{"formula": "N7 Na1 P4", "sg": "C2/c", "xc": "ML-DFT (r2SCAN)", "m*_DOS,h [m₀]": 3.6}
{"formula": "B1 Se3 Y1", "sg": "P2₁/m", "case": "boron-site silicon (SiB), in the growth that favours it most", "xc": "ML-r2SCAN with HSE06 band edges", "remark": "further charges may be stable", "defect formation energy ΔH_D,q (q = -1, E_F = E_V) [eV]": 2.5}